Estimates for ideal, clean interfaces

According to ML-predicted r2SCAN+rVV10, cubic SrHg (110) on a 1:2 ordered perovskite Ba₃MgNb₂O₉ (101̄2) substrate (remark: this method failed a lab check: work of separation) has a work of separation of 1.33 J/m².

At the ML-predicted r2SCAN+rVV10 level, C2/c Ta2O5(100) on P42/mnm CoF2(101) shows a work of separation of 2.25 J/m².

According to ML-predicted r2SCAN+rVV10, orthorhombic RuB₂ (110) on a hexagonal Ta₂GaC (0001) substrate has a work of separation of 5.7 J/m².

According to ML-predicted r2SCAN+rVV10, fcc Pt (110) on an antifluorite Li₂O (111) substrate (remark: this method failed a lab check: work of separation) has a work of separation of 1.47 J/m².

At the ML-predicted r2SCAN+rVV10 level, orthorhombic CoB (210) on a cubic LaSn₃ (110) substrate shows a work of separation of 2.27 J/m².

According to ML-predicted r2SCAN+rVV10, Fm-3m Ir(100) on C2/m Sr2Ru3O10(10-1) has a work of separation of 3.45 J/m².

At the ML-predicted r2SCAN+rVV10 level, P213 CoSi(100) on P-1 Te3SeO8(001) (remark: this method failed a lab check: work of separation) shows a work of separation of 0.78 J/m².

At the ML-predicted r2SCAN+rVV10 level, I-4 Cu2ZnSnSe4(001) on Pm-3m KMnF3(100) shows a work of separation of 0.88 J/m².

According to ML-predicted r2SCAN+rVV10, B2 TbMg (100) on a cubic NaCl (100) substrate (remark: this method failed a lab check: work of separation) has a work of separation of 0.85 J/m².

According to ML-predicted r2SCAN+rVV10, orthorhombic PtGe (101) on a B2 VTc (111) substrate has a work of separation of 4.38 J/m².

According to ML-predicted r2SCAN+rVV10, Fd-3m Ge(110) on Fm-3m Mg2Si(110) has a work of separation of 1.69 J/m².

According to ML-predicted r2SCAN+rVV10, B2 TiTc (111) on a hexagonal Na₃As (101̄0) substrate (remark: this method failed a lab check: work of separation) has a work of separation of 1.2 J/m².

At the ML-predicted r2SCAN+rVV10 level, monoclinic Ta₆S (101̄) on a rhombohedral B₆P (101̄1) substrate (remark: this method failed a lab check: work of separation) shows a work of separation of 4.1 J/m².

According to ML-predicted r2SCAN+rVV10, Zr (0001) bonded to N-terminated MoN (112̄0) (δ-MoN structure) (remark: this method has passed no lab check, and failed one on pairs that react) has a work of separation of 4.43 J/m².

At the ML-predicted r2SCAN+rVV10 level, tetragonal SrS₂ (112) on a cubic KZnF₃ (100) substrate shows a work of separation of 1.08 J/m².

At the ML-predicted r2SCAN+rVV10 level, orthorhombic Sr₂In₂O₅ (100) on a tetragonal ZnGa₂Te₄ (100) substrate shows a work of separation of 1 J/m².

At the ML-predicted r2SCAN+rVV10 level, Fm-3m CoSi2(111) on Pm-3m HoRh(100) shows a work of separation of 4.32 J/m².

According to ML-predicted r2SCAN+rVV10, hexagonal Mg (0001) on a tetragonal Pr₂O₂Te (103) substrate (remark: this method failed a lab check: work of separation) has a work of separation of 0.79 J/m².

According to ML-predicted r2SCAN+rVV10, rhombohedral RbTmO₂ (0001) on an orthorhombic SrCO₃ (001) substrate has a work of separation of 0.52 J/m².

According to ML-predicted r2SCAN+rVV10, Al (111) bonded to CaTiO₃ (100) (orthorhombic perovskite structure) (remark: this method failed a lab check: a work of adhesion's change between two substrates) has a work of separation of 1.05 J/m².

According to ML-predicted r2SCAN+rVV10, cubic SrHg (100) on a cubic IrP₃ (100) substrate (remark: this method failed a lab check: work of separation) has a work of separation of 2.32 J/m².

According to ML-predicted r2SCAN+rVV10, cubic KCl (110) on a cubic CdTe (110) substrate has a work of separation of 0.49 J/m².

At the ML-predicted r2SCAN+rVV10 level, P63/mmc Tm(0001) on Fm-3m ScSb(100) shows a work of separation of 2.09 J/m².

According to ML-predicted r2SCAN+rVV10, Fddd TiSi2(001) on P63/mmc PtSb(10-10) has a work of separation of 1.6 J/m².